Surrogate-model predictions for known or invented materials (not calculations)

When CdAl4As4S [R3m] is calculated with ML-r²SCAN, the mean longitudinal polar phonon is 40.9 meV.

When Rb3CaCl5 [Pnma] is calculated with ML-r2SCAN+rVV10 and r2SCAN, the mean longitudinal polar phonon is 22.2 meV.

When MgScNH2 [P3m1] is calculated with ML-r²SCAN, the mean longitudinal polar phonon is 91.2 meV.

When BaMg2P2 [P-3m1] is calculated with ML-r2SCAN+rVV10 and r2SCAN, the mean longitudinal polar phonon is 36.2 meV.

We ran ML-r2SCAN+rVV10 and r2SCAN on YAgSSe [P2_1] and found that its mean longitudinal polar phonon is 30.5 meV.

We ran ML-r2SCAN+rVV10 and r2SCAN on CdS2 [I4/mcm] and found that its mean longitudinal polar phonon is 24.3 meV.

When InCoS3 [Cmc2_1] is calculated with ML-r2SCAN+rVV10 and r2SCAN, the mean longitudinal polar phonon is 30.5 meV.

When Ge3O3N2 [Cmc21] is calculated with ML-r²SCAN, the mean longitudinal polar phonon is 75.3 meV.